Estimates for ideal, clean interfaces

Hf5Al3N (10-10)/AgInS2 (110) was studied in ML-r2SCAN+rVV10 (remark: this method failed a lab check: work of separation), where its work of separation per unit area equals 2.26 J/m2. Within ML-r2SCAN+rVV10, TiSe (10-10)/Nb3Se4 (11-20) is found to have a work of separation per unit area of 0.53 J/m2. AuSn4 (010)/BaH2 (001) was studied in ML-r2SCAN+rVV10 (remark: this method failed a lab check: work of separation), where its work of separation per unit area equals 0.85 J/m2. C2/c NdB3O6(10-1) on I4/mmm Sr2TiO4(001) was studied in ML-r2SCAN+rVV10, where its work of separation per unit area equals 0.86 J/m2.